# Surrogate-model predictions for materials that may not exist

crystal  space group  system  method  result
K2Y2CuMo6P4O24  Cc, No. 9  -  ML-r2SCAN+U  energy of formation -2.5 eV/atom
Al72AsO72N23  P3m1  -  ML-r2SCANh  energy of formation -2.8 eV/atom
yttrium platinum antimonide(1 1 0)  F-43m, No. 216  -  ML-r2SCAN+rVV10  surface energy 1.4 J/m2
terbium iridium hydride (TbIrH3)  Cmcm, No. 63  (0 0 1) slab  ML-r2SCAN meta-GGA  surface energy 1.2 J/m2